Estimates from a network trained on simulations for possibly hypothetical materials (not calculations)

We ran ML-HSE06+SOC on InAs/Hg0.0625Mg0.9375S0.5625Te0.4375 on GaAs(001) (remark: this method failed a lab check) and found that its barrier height for electrons going from InAs to Hg0.0625Mg0.9375S0.5625Te0.4375 is 0.99 eV. We ran ML-r2SCAN on Mn2Ge(SeO3)4 [P2_1/c, monoclinic] and found that its valence-band hole effective mass is 15.1 mₑ. When a Nb24As17S10(010) slab [Cm, monoclinic] is calculated with ML-r2SCAN, the E_vac − EF is 4.45 eV. We ran ML-r2SCAN+rVV10 with HSE06 band edges on Cu3Au(111) on Nb2O5(100) (B-type pentoxide structure) and found that its Schottky barrier Φn is 0.33 eV. We ran ML-r2SCAN on BaSrCu2S3 [C2, monoclinic] and found that its me* is 0.55 mₑ. We ran ML-r2SCAN on a learned potential's paths on migration of the In vacancy in InC2 [P-3m1, trigonal] (path: the easiest) and found that its migration barrier is 0.75 eV. We ran ML-r2SCAN+rVV10 with HSE06 band edges on monolayer WSi2N4 on NiAl(110) (remark: this method failed a lab check) and found that its Schottky barrier Φn is 1.64 eV. When CoBrO4 [Pnma, orthorhombic] is calculated with ML-r2SCAN+U, the predicted energy gap is 2.94 eV. When a Ra antisite on the In site (RaIn) in RaInCrF6 [P3m1, trigonal] is calculated with ML-r2SCAN with HSE06 band edges (remark: further charges may be stable), the acceptor level (−/0) above Ev is 3.28 eV. When a C-on-P substitution (CP) in Ga2AsP [P-4m2, tetragonal] is calculated with ML-r2SCAN with HSE06 band edges (remark: further charges may be stable), the acceptor level (−/0) above Ev is 0.02 eV. We ran ML-r2SCAN on Ta3W4 [I4/mmm, tetragonal] and found that its plasma frequency is 6.79 eV. We ran ML-HSE06 on Cd2Ge3Te2RuO14 [P2_1/c, monoclinic] and found that its ion-clamped dielectric constant is 4.00. We ran ML-PBEsol on Zr2Ag [I4/mmm, tetragonal] and found that its room-temperature resistivity is 25.6 uOhm cm. When a BaReN(2-1-12) slab [P-31m, trigonal] is calculated with ML-r2SCAN, the E_vac − EF is 2.17 eV. We ran ML-HSE06 on a learned potential's paths on Cu migration by the vacancy mechanism in BaCuScS3 [Cmcm] (charge: 1, path: the easiest) and found that its migration barrier is 1.90 eV. We ran ML-r2SCAN on Nb2Pt3S8 [Pbam] and found that its valence-band hole effective mass is 1.41 mₑ. We ran ML-r2SCAN with HSE06 band edges on TiSb2 on 4H-SiC(0001) (remark: this method failed a lab check) and found that its Schottky barrier Φn is 1.13 eV. We ran ML-HSE06+SOC on the GaAs1−xSbx (x = 0.625)–InAs1−xPx (x = 0.625) heterointerface, (001) orientation, at the in-plane lattice constant of In0.41Al0.59As (remark: this method failed a lab check) and found that its barrier height for holes going from GaAs0.375Sb0.625 to InAs0.375P0.625 is 0.71 eV. We ran ML-r2SCAN+U on HfZr2Ni9O15 [P2_1/c, monoclinic] and found that its predicted energy gap is 3.24 eV. When a (100)-oriented surface of magnesium selenide (MgSe) [Fm-3m, cubic] (from the bulk band edges) is calculated with ML-r2SCAN+rVV10, the ionisation energy is 5.40 eV. When a Ca0.8Al0.2O1.1/monolayer WSe2 stack is calculated with ML-r2SCAN with hybrid band edges (remark: a learned potential made the glass; this method failed a lab check), the conduction band offset (CBO, barrier for electrons) is 2.70 eV. When BaNi3Sc2Ta2O12 [Pn-3] is calculated with ML-r2SCAN, the ion-clamped dielectric constant is 5.17. When I41/a SrMoO4(101) on P63/mmc MoS2(0001) is calculated with ML-r2SCAN+rVV10 with HSE06 band edges, the barrier height for holes going from SrMoO4 to MoS2 is -1.14 eV. We ran ML-r2SCAN+U on YEuFe2O6 [R3] (at 300 K) and found that its isotopically pure lattice thermal conductivity is 4.9 W m⁻¹ K⁻¹. When NaBeIrCl6 [P-31c, trigonal] is calculated with ML-r2SCAN+rVV10, the predicted energy gap is 2.59 eV. When a Li antisite on the As site (LiAs) in Li4AsNb3O12 [R3, rhombohedral] is calculated with ML-r2SCAN with HSE06 band edges (remark: further charges may be stable), the donor level (0/+) above Ev is 1.45 eV. We ran ML-r2SCAN+U on Sr2Mn2NCl5 [P-421m] and found that its me* is 1.67 mₑ. When Zn6Sb2I4BrCl [Pc] is calculated with ML-r2SCAN+rVV10, the valence-band hole effective mass is 0.46 mₑ. When CuMo2O(PO4)2 [P-1, triclinic] is calculated with ML-HSE06, the predicted energy gap is 1.48 eV. We ran ML-r2SCAN+rVV10 with HSE06 band edges on an Al-on-Si substitution (AlSi) in Cd2GeSiAs4 [I-4, tetragonal] (Δμ at the growth limit of lowest defect ΔHf) (remark: further charges may be stable) and found that its defect formation energy at mid-gap is 0.14 eV. When a Ti3Cu25(0001) slab [R-3m, rhombohedral] is calculated with ML-r2SCAN, the E_vac − EF is 4.64 eV. We ran an ML model of a learned potential on amorphous As15Ge23S62 and found that its dens. is 2.69 g/cm3.